Machine-learning estimates, not calculations

| crystal | symmetry | system | theory | remark | result |
|---|---|---|---|---|---|
| MgO | Fm-3m | single Ga atom replacing Mg immediately neighbouring the Cr interstitial | ML-predicted HSE06 | shallow levels aren't counted | +3/+2 ionization level above the VBM 2.68 eV |
| alpha-quartz SiO2 | - | Al_Si-Ba_Si pair | ML-predicted HSE06 | shallow levels aren't counted | +2/+1 thermodynamic level (from VBM) 0.22 eV |
| diamond-cubic Ge | Fd-3m | interstitial Fe atom and the S_Ge substitutional defect on neighbouring sites | ML-estimated HSE06 | shallow levels aren't counted | thermodynamic +1/0 level above the valence band 0.51 eV |
| w-AlN | - | 1NN complex of one As atom in place of a host Al atom with the In-on-Al substitution | estimated HSE06 | shallow levels aren't counted | +2/0 thermodynamic level (from VBM) 3.11 eV |
| baddeleyite-type HfO2 | - | nearest-neighbor pair of substitutional Na on the Hf sublattice and Ca in place of one Hf atom | estimated HSE06 | shallow levels aren't counted | energy of the -1/-3 transition above the valence band top 1.55 eV |
| silicon | - | 1NN complex of one Ni atom in an interstitial position with Cr at an interstitial site | estimated HSE06 | shallow levels aren't counted | transition level above valence band (+1/0) 1.06 eV |
| monoclinic ZrO2 | - | K atom at an interstitial site next to a K atom at an interstitial site | ML-estimated HSE06 | shallow levels aren't counted | transition level above valence band (+2/0) 4.84 eV |
| 2H-MoS2 | - | complex of a Li_Mo substitution and manganese substituting for molybdenum | surrogate HSE06 | shallow levels aren't counted | transition level above valence band (0/-1) 0.28 eV |
| In0.5Ga0.5As, with In and Ga in alternate (001) planes (the real alloy is mostly random) | - | complex of molybdenum substituting for indium and zirconium at a gallium site | ML-estimated HSE06 | shallow levels aren't counted | thermodynamic +2/+1 level above the valence band 0.31 eV |
| bixbyite In2O3 | Ia-3 | complex of Ba at an In site and an extra, interstitial H atom | ML-HSE06 | shallow levels aren't counted | +1/0 level, VBM-referenced 0.52 eV |
| wurtzite GaN | - | F_N-W_Ga pair | ML-HSE06 | shallow levels aren't counted | (+5/+4) level measured from the valence band maximum 0.34 eV |
| HfZrO4 | Pc | extra, interstitial carbon atom beside tungsten substituting for hafnium, an ordered alloy | ML-HSE06 | shallow levels aren't counted | thermodynamic charge transition level (+2/+1) from the valence band 3.06 eV |
| θ-Al2O3 | - | nearest-neighbor pair of Ca replacing an Al atom and C substituting for O | estimated HSE06 | shallow levels aren't counted | transition level for -1/-2 relative to the VBM 4.48 eV |
| β-Ga2O3 | - | K at an interstitial site paired with an extra H atom between lattice sites at nearest-neighbour distance | ML-estimated HSE06 | shallow levels aren't counted | location of ε(+2/0) above the valence band edge 4.11 eV |
| anatase TiO2 | I41/amd | first-neighbour pair formed by N substituting for O and interstitial Co | ML-HSE06 | shallow levels aren't counted | +7/+1 level, VBM-referenced 1.89 eV |
| β-Si3N4 | P63/m | complex of aluminum replacing a silicon atom and sodium on the silicon site | ML-estimated HSE06 | shallow levels aren't counted | location of ε(-3/-4) above the valence band edge 3.49 eV |
| wurtzite ZnO | - | complex of P on the Zn sublattice and Ge occupying one Zn site at nearest-neighbour separation | ML-predicted HSE06 | shallow levels aren't counted | E(+3/+2) − E_VBM 1.98 eV |
| 4H-SiC | - | P-on-Si substitution with Zn occupying one C site as its nearest neighbour | ML-estimated HSE06 | shallow levels aren't counted | ε(0/-1) above the valence band maximum 1.33 eV |
| cubic InP | F-43m | As atom occupying an In site paired with a missing P atom | ML-estimated HSE06 | shallow levels aren't counted | ε(+3/+2) referenced to the valence band edge 0.08 eV |
| CaF2 | Fm-3m | nearest-neighbor pair of S at a F site and a P atom occupying a F site | surrogate HSE06 | shallow levels aren't counted | transition level above valence band (+7/+5) 1.06 eV |
| sinoite (Si2N2O) | - | As_N-Cl_N complex | ML-estimated HSE06 | shallow levels aren't counted | transition level above valence band (+3/+2) 0.1 eV |
| c-BAs | - | nearest-neighbour pair of substitutional C on the As site and one N atom in an interstitial position | ML-estimated HSE06 | shallow levels aren't counted | transition level for 0/-1 relative to the VBM 1 eV |
| cubic diamond (C) | - | complex of a Si_C substitution and interstitial lithium | ML-predicted HSE06 | shallow levels aren't counted | thermodynamic 0/-1 level above the valence band 4.41 eV |
| 2H-WSe2 | - | Mo on W's site next to Si on W's site | surrogate HSE06 | shallow levels aren't counted | ε(-1/-2) − E_V 0.82 eV |